tetragonal SrMgIrGe$_2$ (I$\bar{4}$m2, #119); ML-DFT (r2SCAN); resistivity times mean free path along best axis 14 ×10⁻¹⁶ Ω m²
Ge3MoSe8 (P-6m2), at 300 K; ML-r²SCAN+rVV10; isochoric heat capacity 1.6 MJ/(m³ K)